# Neural-network predictions for materials that may not exist (not first-principles results)

When As6Ca2O15Zn [R-3, rhombohedral] is calculated with ML-PBEsol+U, the electronic permittivity is 3.69.
When HNOPt [Cmc2_1, orthorhombic] (temperature: 300) is calculated with ML-r2SCAN+rVV10, the mean lattice thermal conductivity with one isotope of each element at 300 K by the Boltzmann equation in r2SCAN is 86 W/(m K).
We ran ML-DFT (r2SCAN) on a neutral Ti vacancy in TiPd5Au2 [P4/mmm] (Ti-rich) and found that its formation energy is 3.23 eV.
When CuGd11Mo12O48 [C2/m, monoclinic] is calculated with ML-r2SCAN+U, the estimated band gap is 1.04 eV.
We ran ML-DFT (r2SCAN) on Na-doped Ag at 550 K and found that its free energy of segregation to grain boundaries is -0.26 eV.
When Ba2SnO4(001)/GeS(100) is calculated with ML-r2SCAN+rVV10 with HSE06 band edges, the valence offset (film less substrate) is -2.00 eV.
When a-Cr0.05P0.15Te0.62S0.18 is calculated with ML-r2SCAN+rVV10 (remark: a learned potential made the glass), the formation energy is 0.03 eV/atom.
We ran ML-DFT (r2SCAN) on a (1 3 1)-oriented MoNi5 surface [Cmmm, orthorhombic] and found that its adsorption energy of CO by r2SCAN is -2.07 eV.
We ran ML-DFT (r2SCAN) on CaGa2In5 [Immm, orthorhombic] and found that its formation energy is -0.15 eV per atom.
We ran ML-r2SCAN+rVV10 on Re(0001) bonded to Al-terminated Ta2AlC(0001) (remark: this method failed a lab check) and found that its work of separation is 4.56 J/m².
When Al3InLa2Pd4 [P-4m2, tetragonal] is calculated with ML-DFT (r2SCAN), the shear modulus is 18.2 GPa.
When Cr7Ga5O17 [Cmcm, orthorhombic] is calculated with ML-r2SCAN+U (remark: without LO-TO splitting), the highest zone-center phonon is 763 cm⁻¹.
When a-La0.57Al0.43O1.5 is calculated with ML-DFT (r2SCAN) (remark: a learned potential made the glass), the static dielectric constant is 18.5.
When Ge3O5PbSe8Zr3 [P2_1/c, monoclinic] is calculated with ML-DD-r2SCANH with spin-orbit coupling, the estimated band gap is 2.43 eV.
When a-Al2O3 with a Zn3Y metal gate is calculated with ML-DFT (r2SCAN) (remark: a learned potential made the glass; this method failed a lab check), the effective work function is 3.53 eV.
When BeCs8Ru2S2Zn [R3m, rhombohedral] (temperature: 300) is calculated with ML-r2SCAN+rVV10, the mean lattice thermal conductivity with one isotope of each element at 300 K by the Boltzmann equation in r2SCAN is 0.55 W/(m K).